# A fitted model's guesses for known or invented materials

Within ML-DFT-r2SCAN, Ba₆Hf₅PaO₁₇N (#47) (remark: without LO-TO splitting) is found to have a maximum zone-center phonon frequency (no LO-TO splitting) of 835 cm-1.
Within ML-r2SCAN+rVV10, LiNaHgI₄ (#82) (remark: without LO-TO splitting) is found to have a maximum zone-center phonon frequency (no LO-TO splitting) of 273 cm-1.